According to ML-r²SCAN+rVV10, Co3IrGa8 (C2/m) has a Re(ε) at 633 nm of 4.9.
According to ML-r2SCAN, the Sr-Mg-Co-Ga compound SrMgCo4Ga2 (P4mm, #99) has a Re(ε) at 633 nm of -3.1.
According to ML-r2SCAN, Sr2MgZn9As3Pt8 (P3m1, #156) has a Re(ε) at 633 nm of -1.3.
At the ML-r2SCAN level, the Ca-Rh-Pt compound Ca2RhPt2 (Immm, #71) shows a Re(ε) at 633 nm of 0.0.
At the ML-r2SCAN level, WPt9Ga2 (P4/mmm) shows a Re(ε) at 633 nm of 11.9.
According to ML-r2SCAN, Ge3Cu3Al2 (Cmcm, #63) has a Re(ε) at 633 nm of -6.6.
At the ML-r2SCAN level, Sc2FePdC (scandium iron palladium carbide) (P4/mmm, #123) shows a Re(ε) at 633 nm of 0.9.
At the ML-r2SCAN level, the Ti-Mn-Ga compound Ti4MnGa3 (Pmm2, #25) shows a Re(ε) at 633 nm of 2.1.
According to ML-r2SCAN, Sn3AsRh5 (R-3m, #166) has a Re(ε) at 633 nm of 1.6.
At the ML-r2SCAN level, the Ag-Bi-Sr compound Ag4BiSr (P4/mmm, #123) shows a Re(ε) at 633 nm of -3.1.
According to ML-r2SCAN, the La-Mg-Zn compound LaMg9Zn2 (I4_1/amd, #141) has a Re(ε) at 633 nm of -20.6.
According to ML-r2SCAN, the Ti-Sn-Bi compound Ti12Sn3Bi (Pmmm, #47) has a Re(ε) at 633 nm of -0.7.
At the ML-r2SCAN level, Hf2InB (hafnium indium boride) (R-3m, #166) shows a Re(ε) at 633 nm of 4.3.
At the ML-r2SCAN level, the La-Cu-Ga compound La2CuGa6 (C2/m, #12) shows a Re(ε) at 633 nm of -5.4.
According to ML-r2SCAN, the Mo-Zn-Ni compound MoZn4Ni (F-43m, #216) has a Re(ε) at 633 nm of 7.8.
At the ML-r2SCAN level, Ba4As8Au3I (P4_2nm, #102) shows a Re(ε) at 633 nm of 5.5.
At the ML-r2SCAN level, Ag12GaIn3 (P4/mmm) shows a Re(ε) at 633 nm of -20.1.
At the ML-r2SCAN level, NbRuP (niobium ruthenium phosphide) (R3m, #160) shows a Re(ε) at 633 nm of 10.7.
At the ML-r2SCAN level, BaY3Mg14Cd4Au15 (P-3m1) shows a Re(ε) at 633 nm of -15.3.
At the ML-r2SCAN level, the La-Zn-Al compound La2Zn5Al3 (P-4m2, #115) shows a Re(ε) at 633 nm of -2.7.
At the ML-r2SCAN level, the Mg-Au-Al compound MgAuAl4 (Cmc2_1, #36) shows a Re(ε) at 633 nm of -17.5.
According to ML-r2SCAN, Co2CuAl (I4/mmm) has a Re(ε) at 633 nm of -5.2.
According to ML-r2SCAN, the Y-V-Al compound Y2VAl (P4/mmm, #123) has a Re(ε) at 633 nm of 6.1.
At the ML-r2SCAN level, the Y-Mg-Al compound Y2MgAl3 (P6_3/mmc, #194) shows a Re(ε) at 633 nm of 0.5.
According to ML-r2SCAN, the Sr-Cu-Al-Sn compound Sr2Cu3AlSn4 (P-4m2, #115) has a Re(ε) at 633 nm of 5.8.
At the ML-r²SCAN+rVV10 level, the Mn-Bi compound MnBi3 (Im-3, #204) shows a Re(ε) at 633 nm of -7.1.
At the ML-r2SCAN level, Hf2TaAuN (P4/mmm) shows a Re(ε) at 633 nm of 5.9.
At the ML-r²SCAN+rVV10 level, Tl24CoIr7O24 (thallium cobalt iridium oxide) (P2_1/m, #11) shows a Re(ε) at 633 nm of 7.8.
According to ML-r2SCAN, CaMn3As (calcium manganese arsenide) (I4mm, #107) has a Re(ε) at 633 nm of 4.2.
At the ML-r2SCAN level, the Rh-Cu-In compound RhCuIn2 (Fm-3m, #225) shows a Re(ε) at 633 nm of 1.6.
At the ML-r2SCAN level, Sr9Sc8Ir3Rh3 (P6mm) shows a Re(ε) at 633 nm of -2.2.
According to ML-r2SCAN, Y3RuGa (Fmmm) has a Re(ε) at 633 nm of -0.3.